A fitted model's guesses for materials that may not exist (not first-principles results).

Within ML-r2SCAN+rVV10, a tetragonal AlInP2(112) [zincblende (110)]/orthorhombic CaTa2O6(100) stack (remark: this method failed a lab check) is found to have a work of separation of 1.18 J m-2.
a monoclinic ZnSiO3(100)/rhombohedral TlBiS2(0001) stack was studied in ML-r2SCAN+rVV10 (remark: this method failed a lab check), where its work of separation equals 0.85 J m-2.
a cubic YZn(111)/rhombohedral KDyS2(10-14) stack was studied in ML-r2SCAN+rVV10 (remark: this method failed a lab check), where its work of separation equals 1.08 J m-2.
Within ML-r2SCAN+rVV10, an orthorhombic CsCuO(110)/fcc Al(100) stack, lattice match 3 (remark: this method failed a lab check) is found to have a work of separation of 0.34 J m-2.
Within ML-r2SCAN+rVV10, a rutile RuO2(110)/c-BN(110) stack (remark: this method failed a lab check) is found to have a work of separation of 1.45 J m-2.
a hexagonal MoS2(0001)/tetragonal Ga2AsP(100) [zincblende (110)] stack was studied in ML-r2SCAN+rVV10 (remark: this method failed a lab check), where its work of separation equals 0.26 J m-2.
Within ML-r2SCAN+rVV10, P4/nmm SrHCl(001) on Pm-3m BaZrO3(100) (remark: this method failed a lab check) is found to have a work of separation of 0.47 J m-2.
a rhombohedral RbSmO2(10-14)/B27-TiB(001) stack was studied in ML-r2SCAN+rVV10 (remark: this method failed a lab check), where its work of separation equals 1.73 J m-2.
Within ML-r2SCAN+rVV10, a cubic CeO2(110)/tetragonal Ba2ZnN2(001) stack (remark: this method failed a lab check) is found to have a work of separation of 1.39 J m-2.
a rhombohedral CdCl2(0001)/cubic AlAs(110) stack was studied in ML-r2SCAN+rVV10 (remark: this method failed a lab check), where its work of separation equals 0.16 J m-2.
a rosiaite-type PbSb2O6(10-11)/α-SeO2(100) stack was studied in ML-r2SCAN+rVV10 (remark: this method failed a lab check), where its work of separation equals 0.41 J m-2.
Within ML-r2SCAN+rVV10, I4/mmm RbAgO(101) on P63mc MoN(11-20) (remark: this method failed a lab check) is found to have a work of separation of 1.53 J m-2.
Within ML-r2SCAN+rVV10, a hexagonal ZnO(10-10)/NaTl-type LiGa(110) stack, lattice match 3 (remark: this method failed a lab check) is found to have a work of separation of 1.60 J m-2.
Within ML-r2SCAN+rVV10, R-3m NaTmS2(10-14) on I-42d ZnGeAs2(110) (remark: this method failed a lab check) is found to have a work of separation of 0.58 J m-2.
a cubic SrCl2(110)/cubic BaSnO3(110) stack was studied in ML-r2SCAN+rVV10 (remark: this method failed a lab check), where its work of separation equals 0.87 J m-2.
Within ML-r2SCAN+rVV10, Pnnm NiSb2(110) on R-3m RbNdS2(0001) (remark: this method failed a lab check) is found to have a work of separation of 0.31 J m-2.